Approximate values from a learned model (not first-principles results):

According to ML-r2SCAN, LaIn4Ag5Sn3S16 (Imma, #74) (absolute temperature 300 K) has a lattice thermal conductivity without isotope scattering of 1.0 W/mK.
According to ML-r2SCAN, amorphous Sb86Al14 oxynitride with 32% N (remark: a learned potential made the glass) has an E_form of -1.3 eV per atom.
According to ML-HSE06 with spin-orbit coupling where it matters, averaged at 300 K, over all directions, TiCrHg6Ge4O16 (C2/c, #15) (carriers: holes) has a HSE06 mean hole effective mass mh* of 3.0 mₑ.
According to ML-r2SCAN with HSE06 band edges, the interface between Zr2Si and O-terminated diamond(111) (remark: this method failed a lab check) has an n-type Schottky barrier of 3.5 eV.